1. LiMn2(PO4)2·2H2O (P1): ML-r2SCAN+U electron effective mass 7.7 m_0
2. Sr2Re6Te11 (R-3c): ML-r²SCAN formation energy per atom -0.42 eV/atom
3. BiV3O9 (C2/c): ML-r²SCAN effective mass of holes 2.94 m_0
4. Zn2ZrTi3O10 (Pbcm): ML-r²SCAN effective mass of holes 2.70 m_0
5. Ho2NiB4O10 (P21/c): ML-r2SCAN+U bulk modulus B 211 GPa
6. Au (111) on InF3 (11-20), coincidence cell 3: ML-r2SCAN+rVV10 with HSE06 band edges (remark: this method failed a lab check) Schottky barrier to the conduction band 1.47 eV
7. wolframite-type gallium orthoniobate(111), from the bulk band edges: ML-r²SCAN ionization potential (IP) 7.82 eV
8. TiMnIr2 (P4/mmm), (210) surface: ML-r²SCAN WF 4.32 eV
9. glassy Ge20S10Sb56Te14: ML-r2SCAN+rVV10 (remark: a learned potential made the glass) material density 5.66 g/cc
10. Zn0.0625Cd0.9375Se/Zn0.1875Mg0.8125Se on GaAs(001): ML-HSE06 + spin-orbit coupling (remark: this method failed a lab check) conduction band offset E_c(Zn0.1875Mg0.8125Se) − E_c(Zn0.0625Cd0.9375Se) 1.12 eV
11. SrRhSi3 (I4mm): ML-r²SCAN (remark: without LO-TO splitting) highest optical phonon frequency at Γ 347 cm-1
12. two-layer AlNi2Te3: ML-r2SCAN+rVV10 (remark: this method failed a lab check) ideal work of separation 0.351 J m-2